# ML estimates for possibly hypothetical materials (not calculations)

We ran ML-r²SCAN on AgCrPtS<sub>4</sub> (silver chromium platinum sulfide) (Imma, orthorhombic) and found that its cohesive energy is 3.99 eV/atom.
We ran ML-r²SCAN on TiOMn (I4mm, tetragonal) and found that its cohesive energy is 5.23 eV/atom.
When Ca2LaGa2Al7 (R-3m) is calculated with ML-r²SCAN, the cohesive energy is 3.65 eV/atom.
We ran ML-r2SCAN+rVV10 on AuTeSe (R3m) and found that its cohesive energy is 2.99 eV/atom.
When intermetallic RbSc<sub>3</sub>Li<sub>8</sub> (R3m, rhombohedral) is calculated with ML-r²SCAN, the cohesive energy is 2.16 eV/atom.
When YSc7Cu8Bi2Sb14 (P4/nmm) is calculated with ML-r2SCAN+rVV10, the cohesive energy is 3.98 eV/atom.
When MgCa4O5 (Cmc21) is calculated with ML-r²SCAN, the cohesive energy is 5.52 eV/atom.
When intermetallic CaPr<sub>2</sub>Ga<sub>2</sub>Mo<sub>4</sub> (C2, monoclinic) is calculated with ML-r²SCAN, the cohesive energy is 4.47 eV/atom.
When TaP2PtN (P4/mmm) is calculated with ML-r²SCAN, the cohesive energy is 5.56 eV/atom.
We ran ML-r²SCAN on ScAuIrPd (P4mm) and found that its cohesive energy is 5.35 eV/atom.
We ran ML-r2SCAN+rVV10 on intermetallic KCu<sub>2</sub> (P6/mmm, hexagonal) and found that its cohesive energy is 2.78 eV/atom.
When intermetallic Ti<sub>2</sub>Ni<sub>9</sub>Ru (P4/mmm, tetragonal) is calculated with ML-r²SCAN, the cohesive energy is 5.04 eV/atom.
When Ca8MgBe7Hg8As16 (P-3m1) is calculated with ML-r2SCAN+rVV10, the cohesive energy is 3.21 eV/atom.
We ran ML-r²SCAN on WMo<sub>2</sub>B<sub>4</sub> (tungsten molybdenum boride) (Immm, orthorhombic) and found that its cohesive energy is 6.69 eV/atom.
When AgRhNiFeAs<sub>4</sub> (Cc, monoclinic) is calculated with ML-r2SCAN+rVV10, the cohesive energy is 4.05 eV/atom.
When RuRe<sub>3</sub>LaBa<sub>2</sub>O<sub>12</sub> (R3m, rhombohedral) is calculated with ML-r²SCAN, the cohesive energy is 6.06 eV/atom.
When intermetallic TiCoGa<sub>2</sub> (P3m1, trigonal) is calculated with ML-r²SCAN, the cohesive energy is 4.15 eV/atom.
When intermetallic Zr<sub>2</sub>CuAu (P4mm, tetragonal) is calculated with ML-r²SCAN, the cohesive energy is 5.08 eV/atom.
When KLiAg2Cl6 (P1) is calculated with ML-r2SCAN+rVV10, the cohesive energy is 2.88 eV/atom.
We ran ML-r²SCAN on SrNbWO<sub>6</sub> (strontium niobium tungsten oxide) (Pmn2<sub>1</sub>, orthorhombic) and found that its cohesive energy is 6.53 eV/atom.
We ran ML-r2SCAN+rVV10 on Cs<sub>2</sub>PuW<sub>3</sub>Se<sub>12</sub> (cesium plutonium tungsten selenide) (Pc, monoclinic) and found that its cohesive energy is 4.32 eV/atom.
We ran ML-r²SCAN on intermetallic HfZrTa<sub>2</sub>Sn<sub>2</sub> (I4mm, tetragonal) and found that its cohesive energy is 6.12 eV/atom.
We ran ML-r2SCAN+rVV10 on Ag8Cd3Sn4ReSe16 (P1) and found that its cohesive energy is 3.21 eV/atom.
When Co<sub>3</sub>MgIr<sub>2</sub>O<sub>9</sub> (cobalt magnesium iridium oxide) (P-3m1, trigonal) is calculated with ML-r²SCAN, the cohesive energy is 4.93 eV/atom.